Machine-learning estimates for known or invented materials.

When Na2PdSnF8 (space group #2) is calculated with ML-hybrid DFT (HSE06), the clamped-ion dielectric permittivity ε(∞) is 2.16. We ran ML-r2SCAN+U and HSE06 on sodium ferrate(IV) (space group #2) and found that its clamped-ion dielectric permittivity ε(∞) is 3.12.